These calculated values have been blurred a little, so none is exact

| crystal | symmetry | case | functional | remark | result |
|---|---|---|---|---|---|
| rock salt MgO | - | nearest-neighbor Al_Mg–H_i pair | approximate HSE06 | - | binding energy (energy cost of separating the pair) for E_F = E_v + E_g/2 -0.15 eV |
| 3C-SiC | F-43m | nearest-neighbor B_C–N_C pair | approximate HSE06 | - | binding energy (energy cost of separating the pair) for (B_C-N_C)^{•} from B_C^{×} + N_C^{•} 0 eV |
| CuAu-I ordered InGaAs2 | P-4m2 | Zn on Ga's site next to a vacancy of As, an ordered alloy | approximate HSE06 | - | binding energy (energy cost of separating the pair) for (Zn_Ga-V_As)^{×} from Zn_Ga′ + V_As^{•} 0.81 eV |
| monoclinic HfO2 | - | nearest-neighbor W_Hf–Y_Hf pair | approximate HSE06 | - | binding energy (energy cost of separating the pair) for (W_Hf-Y_Hf)′ from W_Hf^{×} + Y_Hf′ -0.03 eV |
| wurtzite GaN | P63mc | Be on Ga's site next to O on N's site | approximate HSE06 | - | binding energy (energy cost of separating the pair) for neutral pair from neutral constituents 3.33 eV |
| β-Ga2O3 | - | nearest-neighbor S_O–Si_Ga pair | approximate HSE06 | S_O–Si_Ga(+7) may not be converged; the host may rearrange around S_O–Si_Ga(+7); S_O(+4) may not be converged; the host may rearrange around S_O(+4) | binding energy (energy cost of separating the pair) for (S_O-Si_Ga)^{•••••••} from S_O^{••••} + Si_Ga^{•} + 2 h⁺ -0.84 eV |
| diamond-cubic Ge | - | nearest-neighbor C_Ge–P_Ge pair | approximate HSE06 | - | binding energy (energy cost of separating the pair) for (C_Ge-P_Ge)^{•} from C_Ge^{×} + P_Ge^{•} -0.31 eV |
| α-quartz GeO2 | P3121 | nearest-neighbor Al_Ge–H_i pair | approximate HSE06 | - | binding energy (energy cost of separating the pair) for (Al_Ge-H_i)^{×} from Al_Ge′ + H_i^{•} 1.28 eV |